Neural-network predictions for known or invented materials

At the ML-r2SCAN level, LaZn (space group No. 63) shows a stiffness coefficient c$_{11}$ of 68 GPa.
According to ML-r2SCAN+rVV10, BaZn$_{3}$Hf$_{2}$ (space group No. 12) has a stiffness coefficient c$_{11}$ of 98 GPa.
According to ML-r2SCAN, Pd$_{2}$In$_{3}$Si (space group No. 65) has a stiffness coefficient c$_{11}$ of 136 GPa.
At the ML-r2SCAN level, Rb$_{3}$Po$_{4}$O$_{12}$ (space group No. 229) shows a stiffness coefficient c$_{11}$ of 238 GPa.
According to ML-r2SCAN, SmCoIrSi$_{2}$ (space group No. 139) has a stiffness coefficient c$_{11}$ of 310 GPa.
According to ML-r2SCAN, GaCo$_{9}$In$_{2}$ (space group No. 123) has a stiffness coefficient c$_{11}$ of 204 GPa.
At the ML-r2SCAN level, Zr$_{3}$Ti$_{3}$Cu$_{7}$Rh$_{7}$ (space group No. 166) shows a stiffness coefficient c$_{11}$ of 279 GPa.
According to ML-r2SCAN, SrPt$_{2}$Cu (space group No. 166) has a stiffness coefficient c$_{11}$ of 219 GPa.
At the ML-r2SCAN+U level, CsMo2O2(SbO4)(Sb2O7) (space group P2/c) shows a stiffness coefficient c$_{11}$ of 81 GPa.
At the ML-r2SCAN level, Ir$_{2}$Rh$_{4}$Al$_{5}$ (space group No. 69) shows a stiffness coefficient c$_{11}$ of 362 GPa.
According to ML-r2SCAN, CoNd₄OSe₆ (space group #186) has a stiffness coefficient c$_{11}$ of 104 GPa.
At the ML-r2SCAN level, Sc$_{5}$W$_{11}$ (space group No. 123) shows a stiffness coefficient c$_{11}$ of 317 GPa.